Crystal & Symmetry & System & Theory & Remark & Result \\
\hline
YNi2Ga5 & Immm & - & ML-DFT (r2SCAN) & - & plasma energy in r2SCAN 5.16 eV \\
Pt3WO6 & R-3 & - & ML-DFT (r2SCAN) & - & predicted band gap 0.00 eV \\
ZnBeSe2 & I-42d & Ni_{Se} center, defect formation energy minimized over growth conditions & ML-r²SCAN with HSE06 band edges & further charges may be stable & formation energy with Fermi level in mid gap 2.61 eV \\
FrBaHgF6 & Imma & - & ML-hybrid DFT (HSE06) & - & predicted band gap 1.80 eV \\
monolayer Bi2Se3 on Ta(110) & - & - & ML-r²SCAN+rVV10 & - & unrelaxed work of separation 5.49 J/m² \\
FeCo2Sn3 (001) surface & P42/nmc & - & an ML model of the study of adsorption in HSE06+D4 (starting from r²SCAN's structures) & - & adsorption energy of H by HSE06+D4 -0.65 eV \\
amorphous SiO2/HfO2 stack with an oxide layer whose cations are 50% strontium and 50% lutetium & - & - & ML-DFT (r2SCAN) & a learned potential made the glass; this method failed a lab check; the HfO2 is largely crystalline & threshold shift -0.745 V \\
Mn & P4132 & dilute Ir impurity & ML-DFT (r2SCAN) & - & heat of solution from its element -1.09 eV \\
a-In0.89Mg0.11O0.649N0.531 & - & - & ML-r²SCAN+rVV10 & a learned potential made the glass & formation energy -1.07 eV/atom \\
amorphous silicon sodium titanium oxide (Na/(Si+Na+Ti) = 0.1, Ti/(Si+Na+Ti) = 0.06) & - & - & ML-r²SCAN+rVV10 & a learned potential made the glass & density 2.30 g/cm³ \\
DyLi13 & P4/n & - & ML-DFT (r2SCAN) & - & bulk modulus 15.3 GPa \\
C10H16N6S & P-1 & - & ML-r²SCAN+rVV10 & - & electron effective mass 6.0 m_e \\
amorphous B44Fe19Si30Te7 & - & - & ML-DFT (r2SCAN) & a learned potential made the glass; the modulus is about 15% above a fully relaxed glass's & Young's modulus 131 GPa \\
LuTaO4 & P2/c & Co_{Ta} center & ML-r²SCAN with HSE06 band edges & further charges may be stable & transition level above valence band (0/-1) 1.51 eV \\
amorphous Si79Y21 oxide & - & - & ML-DFT (r2SCAN) & a learned potential made the glass & formation energy -3.09 eV/atom \\
Ba2Nb2O7 & I222 & - & ML-DFT (r2SCAN) & - & electronic permittivity 4.53 \\
a-Sb55Te24S21 & - & - & ML-r²SCAN+rVV10 & a learned potential made the glass & density 5.45 g/cm³ \\
Be2GaPN4 & Pmn21 & Be_{Ga} center & ML-DD-RSH-CAM & further charges may be stable & transition level above valence band (0/-1) 1.16 eV \\
RaSr2Nb2O6 & Cmc21 & - & ML-DFT (r2SCAN) & - & mean lattice thermal conductivity with one isotope of each element at 300 K by the Boltzmann equation in r2SCAN 5.4 W/(m K) \\
Sc8RuIr2 & C2/m & - & ML-DFT (r2SCAN) & - & shear modulus 30.1 GPa \\
monolayer SnSe2 on Rh(111) & - & - & ML-r²SCAN+rVV10 & - & unrelaxed work of separation 3.25 J/m² \\
Zn2Ca2Cu2Ga2O6SeS & Pmma & - & ML-DFT (r2SCAN) & - & bulk modulus 122 GPa \\
InSb–In0.625Al0.375As0.6875Sb0.3125 heterointerface grown on GaSb(001) & - & - & ML-HSE06 + spin-orbit coupling & this method failed a lab check & hole barrier from the first layer into the second 0.79 eV \\
Mn7AuN2 & P4/mmm & - & ML-DFT (r2SCAN) & - & bulk modulus 134 GPa \\